Estimated by a model fitted to DFT

| Formula | Method | Remark | Work of separation [J m⁻²] |
|---|---|---|---|
| BeO(11-20) [P63mc] on top of NaF(100) [Fm-3m] | ML-predicted r2SCAN+rVV10 | - | 1.04 |
| Pm-3m TiRe(110) on P-421c Pd4S(100) | ML-predicted r2SCAN+rVV10 | - | 4.87 |
| BaSnF6(01-12) [R-3] on top of SrTe(100) [Fm-3m] | ML-predicted r2SCAN+rVV10 | - | 0.6 |
| Ni(001) on Pt-terminated PtCoO2(0001) | ML-predicted r2SCAN+rVV10 | this method has passed no lab check, and failed one on pairs that react | 5.83 |
| YAg(110) [Pm-3m] on top of TaB2(10-11) [P6/mmm] | ML-predicted r2SCAN+rVV10 | - | 2.7 |
| ZnS(0001)A [P63mc] on top of Si3N4(0001) [P63/m] | ML-predicted r2SCAN+rVV10 | - | 1.27 |
| In(101) on CaWO4(001) | ML-predicted r2SCAN+rVV10 | this method failed a lab check: a work of adhesion's change between two substrates | 0.36 |
| W(110) [Im-3m] on top of Ti3O(0001) [P-31c] | ML-predicted r2SCAN+rVV10 | - | 5.94 |
| I4/mmm In(110) on P63/mmc PtSb(10-10) | ML-predicted r2SCAN+rVV10 | - | 1.47 |
| CuS2(110) [Pa-3] on top of InGaO3(0001) [P63/mmc] | ML-predicted r2SCAN+rVV10 | this method failed a lab check: work of separation | 0.81 |
| TiTc(100) [Pm-3m] on top of MoTe2(0001) [P63/mmc] | ML-predicted r2SCAN+rVV10 | this method failed a lab check: work of separation | 1.63 |
| SrIn2P2(0001) [P63/mmc] on top of Bi2Se3(0001) [R-3m] | ML-predicted r2SCAN+rVV10 | - | 0.89 |